Wherever a method is named below, the value is a machine-learned estimate of what it would give, not a calculation or measurement. Some random noise has been added.

In the case of the complex formed by substitutional arsenic on the oxygen site and substitutional sulfur on the oxygen site (As(O)–S(O)) in cubic Y2O3, the binding energy (positive if they attract) (between neutral defects) from ML-HSE06 is 0.5 eV.
Property: binding energy of the complex (neutral pair from neutral constituents, positive if bound); system: Y on La's site next to interstitial Nb in rhombohedral LaAlO3 (R-3c); ML-HSE06 value: about 2.4 eV.
Within the ML-HSE06 approximation, the E_b (neutral defects, positive = bound) for a vacancy of Be next to interstitial Na in wurtzite BeO (P63mc) takes the value 10.8 eV.
For Br on As's site next to interstitial Nb in CuAu-I ordered InGaAs2 (P-4m2, an ordered alloy), the binding energy of the complex (isolated defects minus complex) for neutral defects at the ML-HSE06 level of theory is 0.6 eV.
The entry for the antimony-boron pair (Sb_O–B_i) in wurtzite beryllium oxide records the ML-HSE06 E_b (positive if bound) for neutral defects as 4.75 eV.
At the ML-HSE06 level, the association energy for neutral pair from neutral constituents (positive = bound) for a defect pair of substitutional P on the O site and interstitial Ag (P(O)–Ag(i)) in ordered Hf0.5Zr0.5O2 (Pc, an ordered alloy) is 3.4 eV.
Going by ML-HSE06, the binding energy for a single aluminum adatom with the arsenic-on-S substitution as its nearest neighbour in 1L WS2 (remark: all defects neutral) should be 1.91 eV.
As for a P-on-Zr substitution next to a Si-on-Zr substitution (PZr–SiZr) in monoclinic ZrO$_2$ (P2$_1$/c), the association energy (energy released on pairing) for neutral pair from neutral constituents with ML-HSE06 comes out at about 1.6 eV.
Within ML-HSE06, the binding energy of the complex for neutral defects (energy cost of separating the pair) for the niobium-aluminum pair (Nb_Ge–Al_i) in rutile germanium(IV) oxide comes to about 0.0 eV.
For a C interstitial next to a Fe interstitial in zinc-blende InP (F4̄3m), the ML-HSE06 binding energy (positive if they attract) (between neutral defects) is 2.85 eV.
For As_{O}–Nb_{i} in θ-alumina (C2/m), we find the ML-HSE06 E_bind for neutral defects (isolated defects minus complex) to be about 5.0 eV.
For As incorporated on the Mo sublattice next to Sc in an interstitial position (As(Mo)–Sc(i)) in molybdenite (MoS2) (P63/mmc), ML-HSE06 gives the binding energy of the complex (positive if bound) for neutral defects as 2.0 eV.
For the binding energy of the complex (neutral defects, energy released on pairing) for the vacancy–Hf complex (V_W–Hf_i) in 2H-tungsten diselenide (P63/mmc), the ML-HSE06 value is 5.5 eV.
In ML-HSE06, the defect-pair binding energy (all species neutral, positive for attraction) associated with the Mo monovacancy in the first coordination shell of substitutional bismuth on the Se site in 1L MoSe2 is 2.14 eV.
In ML-HSE06, the binding energy (positive if they attract) (between neutral defects) associated with a defect pair of Nb at the Ga position and the Co interstitial in gallium(III) arsenide is about 1.8 eV.
